formula, space group, functional, enthalpy of formation [eV per atom]
NbMoSi2Sb2, No. 99, ML-DFT-r2SCAN, -0.28
RuIn2Sn, No. 136, ML-DFT-r2SCAN, -0.14
CsAgCo2Cl6, C2/c, ML-r2SCAN+U+rVV10, -1.18
Hf3Co2Zn, No. 123, ML-DFT-r2SCAN, -0.33
Ba3LuO3, R32, ML-r2SCAN+rVV10, -2.58
Sc2CoNiSi4, No. 38, ML-DFT-r2SCAN, -0.71
Sn2Ge3PI, Fdd2, ML-DFT-r2SCAN, 0.00
Li2Ba4(O2)5, C2, ML-DFT-r2SCAN, -1.91
Ti2AsRu7, No. 200, ML-DFT-r2SCAN, -0.27
Rb2Ga4N5H, Pnma, ML-DFT-r2SCAN, -0.42
Cs4Li2Cu2AgPF2, No. 2, ML-r2SCAN+rVV10, -1.10
Ba3SbAs, No. 14, ML-r2SCAN+rVV10, -1.30
Y9N56, No. 12, ML-r2SCAN+rVV10, -0.31
TiVSiN, No. 164, ML-DFT-r2SCAN, -1.11
Rb3Sc2PaS6, No. 12, ML-r2SCAN+rVV10, -1.94
V2Te3, No. 167, ML-r2SCAN+rVV10, -0.52